# ML estimates for materials that may not exist (not simulated directly)

ML-r²SCAN+rVV10 run on Rb3Cs2AgSe2 [P63/mmc] finished: energy of formation = -0.9 eV/atom
ML-r2SCAN run on Mg2Sn5Cu [Pm] finished: energy of formation = 0.0 eV/atom
ML-r2SCAN run on YPb [P4/nmm] finished: energy of formation = -0.6 eV/atom
ML-HSE06+D3 run on PbIrO2F [I4mm] finished: energy of formation = -1.2 eV/atom
ML-HSE06 run on YSbSe4 [C2/m] finished: energy of formation = -0.9 eV/atom
ML-r2SCAN run on PbCuO2Br [Cmcm] finished: energy of formation = -0.9 eV/atom
ML-r2SCAN run on Ba2Ca2Zn12In2Co3 [C2/c] finished: energy of formation = -0.2 eV/atom
ML-r²SCAN+rVV10 run on Si7H7I [P21] finished: energy of formation = 0.0 eV/atom
ML-r²SCAN+rVV10 run on Cu3VS4 [P-43m] finished: energy of formation = -0.7 eV/atom
ML-r2SCAN run on Sr2LiGaFeN2 [I4/m] finished: energy of formation = -0.6 eV/atom
ML-r2SCAN run on Zn3La2P4 [P21/c] finished: energy of formation = -1.0 eV/atom
ML-optB86b-vdW run on tin selenide [Fdd2] finished: energy of formation = -0.4 eV/atom
ML-r²SCANh run on Ra3ZnTiWO9 [P63mc] finished: energy of formation = -2.8 eV/atom
ML-r2SCAN run on MgV6Cu3Ge3Ir [R-3m] finished: energy of formation = -0.2 eV/atom
ML-r2SCAN run on Ca2Si3HgP6 [Cm] finished: energy of formation = -0.5 eV/atom
ML-r²SCAN+rVV10 run on Ba2SmMgN3 [Pc] finished: energy of formation = -1.0 eV/atom
ML-r²SCAN+U run on Al2MoO6 [C2] finished: energy of formation = -2.7 eV/atom
ML-r²SCAN+rVV10 run on Ba16Sr2Ca3Zr20Se24 [P4mm] finished: energy of formation = -1.5 eV/atom
ML-r2SCAN run on Sr6Ag23Cd [Fm-3m] finished: energy of formation = -0.2 eV/atom
ML-r²SCAN+U run on K5Ca3Si4 [Cmc21] finished: energy of formation = -0.2 eV/atom
ML-r²SCAN+U run on CaMn3Cu8Sn4O16 [P2/m] finished: energy of formation = -1.5 eV/atom
ML-r²SCAN+rVV10 run on Li2BaTe2 [I4/mmm] finished: energy of formation = -1.5 eV/atom
ML-r2SCAN run on Ga6Si4Ni15Ag7Sb2Au6 [P1] finished: energy of formation = -0.2 eV/atom
ML-r2SCAN run on La2Pt15Cd2 [R-3m] finished: energy of formation = -0.6 eV/atom